# ML estimates (not first-principles results)

Mo3O12Rb2Zr (space group C2/c, monoclinic) (T/K = 300) was studied in ML-r2SCAN, where its lattice thermal conductivity in 100 nm grains equals 0.8 W/(m K).

Within ML-r²SCAN with HSE06 band edges, the interface between ZrGe and β-Ga2O3(100) (remark: this method failed a lab check) is found to have a hole barrier of 4.1 eV.

Within ML-r2SCAN, In2Ir (space group I4_1/amd, tetragonal) is found to have an interband ε2 (0.5 eV) of 51.

Within ML-r2SCAN, Mn3Al12Re3Ir16W4 (space group P-421m) is found to have a resistivity times mean free path of 35 ×10⁻¹⁶ Ω m².

As8Ni3Ti4 (space group P-4m2, tetragonal) was studied in ML-r2SCAN, where its resistivity times mean free path along best axis equals 15 ×10⁻¹⁶ Ω m².

VNi3 on c-BN(110) was studied in ML-r²SCAN with HSE06 band edges (remark: this method failed a lab check), where its hole barrier equals 2.7 eV.

Within ML-r2SCAN, SrRhAu2Ga4 (space group R-3m) is found to have a mean interband ε2 from 800 to 2500 nm of 27.

Mg7SbV8O16 (space group P-1) was studied in ML-HSE06, where its magnetisation equals 0.00 T.

Within ML-r²SCAN+U and HSE06, FeMn2O6Ta (space group R3, rhombohedral) is found to have an ionic permittivity of 22.

Within ML-r²SCAN+rVV10, Ba4Ge5P (space group Imm2, orthorhombic) is found to have a reflectance (dip in reflectance) of 33 %.

Within ML-r²SCAN shifted to the HSE06 gap, F8Mg2Zr (space group I-42m, tetragonal) is found to have a refractive index at long wavelengths of 1.46.

Ir5Mg4Ta (space group P4/mmm, tetragonal) was studied in ML-r2SCAN, where its states at the Fermi level equals 0.36 per eV per atom.

Within ML-r²SCAN+rVV10, hexagonal Tm(0001) on tetragonal SnO2(100) is found to have an interface dipole of -2.3 eV.

Bi3InO6 (space group R-3, rhombohedral) was studied in ML-r²SCAN+rVV10, where its hole density of states mass equals 5 m_e.

Within ML-r2SCAN, Pt4C3 (space group C2/m) is found to have a cohesive energy of 6.3 eV/atom.

Co12Ga8InY3 (space group Amm2, orthorhombic) was studied in ML-r2SCAN, where its states at Fermi level equals 0.50 per eV per atom.

AgH3IN (space group P2_1/m, monoclinic) was studied in ML-r²SCAN+rVV10 shifted to the HSE06 gap, where its onset of direct absorption at 10 per μm equals 4.4 eV.

Be2N3Ta (space group Cmc2_1, orthorhombic) was studied in ML-r2SCAN, where its largest thickness coupling k2 equals 2.6 %.

Within ML-r2SCAN, an Al2Ga3La2(010) slab (space group P-1, triclinic) is found to have a tensile surface stress averaged over directions of 0.9 N/m.

Cs3Y2InS6 (space group C2/m) was studied in ML-r²SCAN+rVV10 shifted to the HSE06 gap, where its birefringence at 589 nm equals 0.10.

CuGaMn4S8 (space group F-43m, cubic) was studied in ML-r2SCAN, where its size of the spin polarisation at Fermi level equals 99 %.

ScNiCo4 (space group F-43m) was studied in ML-r2SCAN, where its absorption of a small sphere in water (700 to 1350 nm) equals 3.6 μm²/μm³.

Al3Mg4Ni2 (space group C2/m, monoclinic) was studied in ML-r2SCAN, where its cohesive energy equals 3.2 eV/atom.

Ga2GeSc2 (space group Immm, orthorhombic) was studied in ML-r2SCAN, where its mean interband ε2 from 800 to 2500 nm equals 29.